Neural-network predictions for real and hypothetical materials (not calculations)

With ML-r²SCAN, we obtain for tetragonal FeGe$_{4}$ [I4/mmm] a volume of 17.1 Å³/atom.